Properties predicted by machine learning for real and hypothetical materials (not calculations).

When Ca2LaYZr2Al6Ga4 (space group P-42m) is calculated with ML-r2SCAN meta-GGA, the shear modulus is 50 GPa.
We ran ML-HSE06 hybrid DFT on monoclinic BiCsSe<sub>2</sub> (space group P2<sub>1</sub>/c) and found that its electronic permittivity is 6.39.